Output of a DFT surrogate for known or invented materials (not first-principles results).

Task: estimate the ML-r²SCAN result for Cu and Zn on each other's sites in CuZn2GaSe4 (I-42m) (charge: 0).
Answer: energy to exchange two nearby atoms 0.22 eV

Task: estimate the ML-r²SCAN+rVV10 result for amorphous titanium-boron-hydrogen (31 at.% Ti, 28 at.% B and 41 at.% H, 2.031 g/cm3) (remark: a learned potential made the glass).
Answer: Young's modulus 169 GPa

Task: estimate the ML-r²SCAN result for amorphous La-Zr-Al-O (cation ratio La:Zr:Al = 50:29:21) (remark: a learned potential made the glass).
Answer: static dielectric constant 21.9

Q: What does ML-HSE06 give for a N_O center in Bi2(SeO3)3 (P2_1/c, No. 14) (remark: further charges may be stable)?
A: The transition level above valence band (+1/0) is 0.97 eV.

Q: What does ML-r²SCAN, quasi-harmonic to first order give for PdGa2 (Fm-3m, No. 225)?
A: The mean linear thermal expansion at 300 K by r2SCAN is 14.7 10⁻⁶/K.

Task: estimate the ML-r²SCAN result for Ti3CrNi3Ru4Pt4Rh (P4mm, No. 99).
Answer: energy of formation -0.46 eV/atom

Q: What does ML-HSE06 give for SrZr4Nb3Pt2O9 (P-3m1, No. 164)?
A: The predicted band gap is 0.00 eV.

Q: What does ML-HSE06 with spin-orbit coupling where it matters, averaged at 300 K, over all directions give for MnP2S6 (P212121)?
A: The mean hole mass in HSE06 is 2.52 mₑ.